The following values are all machine-learning estimates of the named functional's results, rather than calculations or measurements. Some random noise has been added.

In this work, the neutral complex binding energy for an added cobalt atom on top of the layer and sulfur on the Se sublattice side by side in 1L-WSe₂ at the ML-hybrid DFT (HSE06) level is about 0.40 eV.
If you need the binding energy for neutral pair from neutral constituents (energy cost of separating the pair) for the Tiᵢ-Se(Sb) associate in zinc-blende gallium antimonide (F4̄3m, cubic), ML-hybrid DFT (HSE06) gives 0.4 eV.
If ML-hybrid DFT (HSE06) is used for the Hf_Ga–Be_Zn pair in IGZO (InGaZnO₄) (P2/m, monoclinic, ordered mixed crystal), the resulting complex binding energy (neutral pair from neutral constituents, positive if bound) is 1.15 eV.
The entry for a titanium–titanium defect pair (Ti<sub>i</sub>–Ti<sub>Hf</sub>) in o-HfO<sub>2</sub> (Pca2<sub>1</sub>) records the ML-hybrid DFT (HSE06) E<sub>b</sub> for neutral defects (positive if bound) as 2.5 eV.
Our ML-hybrid DFT (HSE06) estimate of the binding energy (positive if they attract) (between neutral defects) for the Li_i-Mn_Ga complex in beta-Ga2O3 (C2/m) is about 0.74 eV.
The value we adopt for the ML-hybrid DFT (HSE06) E_bind for neutral defects (> 0 is attractive) of interstitial Au next to interstitial Co in CuAu-I ordered InGaAs2 (P-4m2, an ordered alloy) is 1.1 eV.
The ML-hybrid DFT (HSE06) functional places the Eb (energy released on pairing) for neutral defects for the complex formed by a Bi atom occupying an O lattice site and an Al interstitial in A-lanthanum oxide at about 3.4 eV.
Applied to an interstitial Ag atom complexed with an interstitial vanadium atom in 2H-WSe2, ML-hybrid DFT (HSE06) gives the complex binding energy (energy released on pairing) for neutral defects as 0.3 eV.
Estimated pairing energy (energy released on pairing) for neutral defects for Br on O's site next to P on O's site in alpha-SnO (P4/nmm) (ML-hybrid DFT (HSE06)): 1.16 eV.
Next is the Te_As–Ta_i center in cubic BAs (#216), where ML-hybrid DFT (HSE06) puts the pair binding energy for neutral defects (energy released on pairing) at about -0.01 eV.
ML-hybrid DFT (HSE06) puts the binding energy (positive if they attract) (between neutral defects) for the Zn–Sc complex (Zn_i–Sc_Y) in cubic Y2O3 (Ia-3) at about 1.1 eV.
In this work, the binding energy (separated minus paired, all defects neutral) for a defect pair in 1L-WS₂ with substitutional germanium on the W site next to one ruthenium atom adsorbed on the sheet at the ML-hybrid DFT (HSE06) level is about 3.48 eV.
The ML-hybrid DFT (HSE06) number for the E_b for neutral defects (positive means attraction) of N on O's site next to S on O's site in Cu2O (Pn-3m) is about 0.19 eV.
The table lists the ML-hybrid DFT (HSE06) binding energy E_b for neutral defects (> 0 is attractive) for S on O's site next to interstitial B in InGaZnO4 (P2/m, an ordered alloy) as about 0.1 eV.
Method: ML-hybrid DFT (HSE06); property: binding energy (energy released on pairing) for neutral defects; structure: a pair made of Br at the C position and S at the C position ($\mathrm{Br_{C}}$–$\mathrm{S_{C}}$) in 4H-carborundum (P6$_{3}$mc, No. 186); value: 0.4 eV.
